{"formula": "Ag3In2Zn2Ca2", "sg": "Immm, No. 71", "case": "neutral indium monovacancy, indium-rich environment", "xc": "ML-r2SCAN", "formation energy [eV]": 1.24}
{"formula": "MnCaBa2O4", "sg": "P3_121, No. 152", "case": "(0001) surface", "xc": "ML-r2SCAN+U", "ionization potential [eV]": 2.49}
{"formula": "Ta3In2Cl9", "sg": "C2/m, No. 12", "case": "oxygen incorporated on the chlorine sublattice, in the growth limit that most favours this defect", "xc": "ML-r2SCAN+rVV10 with HSE06 band edges", "remark": "further charges may be stable", "formation energy with Fermi level in mid gap [eV]": 0.33}
{"formula": "TiTa2C3", "sg": "Cmcm, No. 63", "xc": "ML-r2SCAN", "shear modulus [GPa]": 220}